Surrogate-model predictions

According to ML-HSE06, a complex of the O monovacancy and Se occupying one O site at nearest-neighbour separation in rutile GeO2 [P42/mnm] (remark: shallow levels aren't counted) has a transition level below conduction band (+4/+2) of 3.46 eV.

According to surrogate HSE06, the first-neighbour pair formed by Ta substituting for Zr and Cu at an interstitial site in monoclinic ZrO2 (remark: shallow levels aren't counted) has a depth of the +2/+1 level below the CBM of 0.95 eV.

At the ML-predicted HSE06 level, C at an Al site next to substitutional Y on the Al sublattice in wurtzite AlN (remark: shallow levels aren't counted) shows a -4/-5 thermodynamic level below the CBM of 0.02 eV.

According to ML-HSE06, a nearest-neighbor pair of beryllium on the silicon site and silver in place of one silicon atom in silicon (remark: shallow levels aren't counted) has a transition level below conduction band (0/-1) of 0.87 eV.